crystal; method; remark; result
interface between a-Zr0.8Sc0.2O1.9 and monolayer MoS2; ML-r²SCAN with hybrid band edges; "a learned potential made the glass; this method failed a lab check"; electron barrier from MoS2 into Zr0.8Sc0.2O1.9 2.0 eV
interface between a-Ta0.5Ti0.5O1.64N0.41 and Si; ML-r²SCAN with hybrid band edges; "a learned potential made the glass; this method failed a lab check"; electron barrier from Si into Ta0.5Ti0.5O1.64N0.41 0.1 eV